Values estimated by a neural network for possibly hypothetical materials

With ML-r²SCAN, we obtain for CoCr2C2 (P-3m1) a ΔHf of 0.17 eV atom⁻¹.

With ML-r2SCAN+U+rVV10, we obtain for Cu2MoO4(010) surface (C2/c, monoclinic) a valence band maximum below the vacuum level of 5.82 eV.

With ML-r²SCAN, we obtain for ZrCoB4 (Pbam, orthorhombic) a B0 of 253 GPa.

Calculations on a dilute Ga dopant in bismuth-II with ML-r2SCAN+rVV10 yield an enthalpy of solution from the pure element of 0.42 eV.

With ML-r²SCAN, we obtain for crystalline Hf3TiC4 deposited on a-Al2O3, with 4.5 O/nm² at the interface (remark: a learned potential made the glass; this method failed a lab check) an effective work function (EWF) of 3.65 eV.

With ML-HSE, we obtain for C3H6TlIN2O (P2_1/c, monoclinic) an estimated band-gap energy of 4.09 eV.

Calculations on the sinoite-type Si2N2O(110)–Cu(001) interface with ML-r2SCAN+rVV10 with HSE06 band edges yield an n-type Schottky barrier of 4.16 eV.

With ML-r²SCAN, we obtain for BiNi2ScO6 (Pm) (at 300 K) a lattice thermal conductivity κl in the absence of isotopic disorder of 6.4 W/m·K.

With ML-r²SCAN, we obtain for Mg4AuZn (I422, tetragonal) an unscreened plasma frequency of 6.59 eV.

With ML-r²SCAN, we obtain for (Sr,Ge)Ox-inserted amorphous SiO2/HfO2 (inserted cations: 75% Sr, 25% Ge) (remark: a learned potential made the glass; this method failed a lab check; the HfO2 is largely crystalline) a change in threshold voltage of -0.923 V.

Calculations on InSc4Sb12 (P2/m) with ML-r²SCAN yield a ΔHf of -0.44 eV atom⁻¹.

With ML-HSE, we obtain for the (0001) surface of K3LiPb3O8 (R-3m) (from the bulk band edges) a valence band maximum below the vacuum level of 3.52 eV.